Estimated by a model fitted to DFT

{"formula": "diamond cubic Si", "sg": "Fd-3m", "case": "interstitial Co next to interstitial Li", "xc": "ML-predicted HSE06", "binding energy for Co(i)^{×} + Li(i)^{•} + e⁻ -> (Co(i)–Li(i))^{×} (isolated defects minus complex) [eV]": 0.27}
{"formula": "HfO2", "sg": "Pca21, no. 29", "case": "complex formed by a Si-on-Hf substitution and a C-on-Hf substitution", "xc": "ML-predicted HSE06", "binding energy for C(Hf)^{•} + Si(Hf)^{×} -> (C(Hf)–Si(Hf))^{•} (isolated defects minus complex) [eV]": 1.33}
{"formula": "GaN", "case": "complex formed by a F-on-N substitution and a Cl-on-N substitution", "xc": "ML-HSE06", "binding energy for Cl(N)^{••} + F(N)^{×} -> (Cl(N)–F(N))^{••} (isolated defects minus complex) [eV]": 0.76}
{"formula": "cubic In2O3", "case": "complex formed by a Zn-on-In substitution and a Be-on-In substitution", "xc": "ML-estimated HSE06", "binding energy for Be(In)′ + Zn(In)′ -> (Be(In)–Zn(In))′′ (isolated defects minus complex) [eV]": -0.28}